Learned estimates of DFT results for known or invented materials (not simulated directly):

We ran ML-r2SCAN with HSE06's shift on amorphous Se0.82Cu0.11S0.07 (remark: a learned potential made the glass; this method failed a lab check) and found that its predicted Tauc gap is 1.27 eV. We ran ML-r2SCAN+rVV10 on C32H20Cl4Ti2N2O8 (space group C2/m) and found that its hole mass is 12.2 m_e.